Estimated by a model fitted to DFT

Formula; Theory; Remark; W_sep [J/m^2]
hexagonal LaCu2(0001)/orthorhombic Ni2Ge(101) interface; ML-estimated r²SCAN+rVV10; -; 2.75
tetragonal Fe2B(101)/monoclinic HgCdO2(11-1) interface; ML-estimated r²SCAN+rVV10; this method failed a lab check: work of separation; 1.9
cubic C(100)/orthorhombic MoO3(100) interface; ML-estimated r²SCAN+rVV10; -; 2.12
I-43d Y2C3(110) on Pnma LaInO3(100); ML-estimated r²SCAN+rVV10; this method failed a lab check: work of separation; 2.95
tetragonal YSi2(001)/monoclinic Ni3Sn4(100) interface; ML-estimated r²SCAN+rVV10; -; 2.8
orthorhombic TiGe2(010)/rhombohedral RbNdSe2(0001) interface; ML-estimated r²SCAN+rVV10; this method failed a lab check: work of separation; 0.35
cubic Th(111)/hexagonal Na3As(0001) interface; ML-estimated r²SCAN+rVV10; this method failed a lab check: work of separation; 0.59
cubic NbC(100)/tetragonal ThSiO4(110) interface; ML-estimated r²SCAN+rVV10; this method failed a lab check: work of separation; 1.05
orthorhombic CaBr2(100)/tetragonal HfSiO4(101) interface; ML-estimated r²SCAN+rVV10; -; 0.87
Pnma Sr2Sn(100) on Pmc21 AlGaN2(100) [wurtzite (11-20)]; ML-estimated r²SCAN+rVV10; -; 1.25
orthorhombic YSi(001)/cubic NaCl(110) interface; ML-estimated r²SCAN+rVV10; this method failed a lab check: work of separation; 0.66
orthorhombic YGe(010)/orthorhombic BaZnOS(110) interface; ML-estimated r²SCAN+rVV10; this method failed a lab check: work of separation; 2.03
hexagonal Er(0001)/cubic TiNiSn(110) interface; ML-estimated r²SCAN+rVV10; this method failed a lab check: work of separation; 3.2
tetragonal TaO2(101)/cubic SrPd2(111) interface; ML-estimated r²SCAN+rVV10; -; 2.1
tetragonal TiH2(101)/cubic ScRh3(111) interface; ML-estimated r²SCAN+rVV10; -; 3.36
hexagonal Pd2Ge(10-10)/orthorhombic ScSi(010) interface; ML-estimated r²SCAN+rVV10; -; 2.88
hexagonal Tc(10-10)/orthorhombic CaTiO3(010) interface; ML-estimated r²SCAN+rVV10; this method failed a lab check: work of separation; 2.01
P4/mmm TiAl(101) on P63/mmc Ti2GaC(0001); ML-estimated r²SCAN+rVV10; -; 4.09
hexagonal Tb(0001)/orthorhombic V6Si5(010) interface; ML-estimated r²SCAN+rVV10; -; 3.54
cubic PtSn2(111)/tetragonal MgF2(100) interface; ML-estimated r²SCAN+rVV10; this method failed a lab check: work of separation; 0.26
tetragonal Ba2ZnN2(001)/tetragonal BaTe3(001) interface; ML-estimated r²SCAN+rVV10; -; 0.64
cubic Mo(110)/trigonal PtTe2(0001) interface; ML-estimated r²SCAN+rVV10; -; 2.2
R-3m Ba2NF(10-14) on Fd-3m Si(100); ML-estimated r²SCAN+rVV10; -; 2.8
P63mc PbI2(0001) on Pm-3m KMgH3(110); ML-estimated r²SCAN+rVV10; -; 0.19
Fm-3m Pt(111) on Pm-3m NiAl(110); ML-estimated r²SCAN+rVV10; -; 4.33
monoclinic Ni3Sn4(100)/orthorhombic LaBO3(100) interface; ML-estimated r²SCAN+rVV10; this method failed a lab check: work of separation; 1.26
P42/nmc HfO2(001) on P2/c ScNbO4(110); ML-estimated r²SCAN+rVV10; -; 1.53
orthorhombic HfGe2(010)/tetragonal SeO2(100) interface; ML-estimated r²SCAN+rVV10; this method failed a lab check: work of separation; 1.64
P21/m TaSe3(10-1) on P63mc GaN(0001)A; ML-estimated r²SCAN+rVV10; this method failed a lab check: work of separation; 0.84
trigonal SiTe2(0001)/tetragonal CuBSe2(110) interface; ML-estimated r²SCAN+rVV10; this method failed a lab check: work of separation; 0.24
cubic Na(100)/cubic Ti3InN(100) interface; ML-estimated r²SCAN+rVV10; -; 0.86
cubic Pt(111)/tetragonal TiAlN2(110) [rock salt (100)] interface; ML-estimated r²SCAN+rVV10; -; 3.13